Learned estimates of DFT results (not first-principles results)

[ML-hybrid DFT (HSE06)] Bi2NiO4 (P42/mbc): electronic contribution to the dielectric constant = 5.0